ML-r2SCAN, quasi-harmonic to first order gives trigonal RhMg2C2 (P-3m1) an αV/3 at room temperature (r2SCAN) of 10.7 ppm/K. ML-r2SCAN, quasi-harmonic to first order predicts that triclinic Tl3Nb3Zr2La2O16 (P-1) has an αV/3 at room temperature (r2SCAN) of 7.1 ppm/K. ML-r2SCAN, quasi-harmonic to first order gives cubic Ag4Pt6Mg5Si16 (F-43m) an αV/3 at room temperature (r2SCAN) of 11.5 ppm/K. ML-r2SCAN, quasi-harmonic to first order gives tetragonal BiSnRa4 (I4mm) an αV/3 at room temperature (r2SCAN) of 18.6 ppm/K. ML-r2SCAN gives orthorhombic Hf8Si2C3N6 (Immm) an average linear thermal expansion coefficient at room temperature of 6.4 ppm/K. ML-r2SCAN+rVV10 predicts that cubic Be3ZnTe4 (P-43m) has an average linear thermal expansion coefficient at room temperature of 8.2 ppm/K. ML-r2SCAN gives Nb6V6FeBi3O36 (P2/m) an average linear thermal expansion coefficient at room temperature of 5.3 ppm/K. ML-r2SCAN, quasi-harmonic to first order predicts that clathrate-I Na4Si23 has an αV/3 at room temperature (r2SCAN) of 8.9 ppm/K. ML-r2SCAN, quasi-harmonic to first order predicts that cubic MgLi6Cl8 (Fm-3m) has an αV/3 at room temperature (r2SCAN) of 36.4 ppm/K. ML-r2SCAN, quasi-harmonic to first order gives Chevrel-phase Mo6NdS8 an αV/3 at room temperature (r2SCAN) of 9.4 ppm/K. ML-r2SCAN predicts that Sr6HfO8 (Fm-3m) has an average linear thermal expansion coefficient at room temperature of 10.7 ppm/K. ML-r2SCAN, quasi-harmonic to first order predicts that orthorhombic LiSi3N4 (Pbcn) has an αV/3 at room temperature (r2SCAN) of 4.3 ppm/K.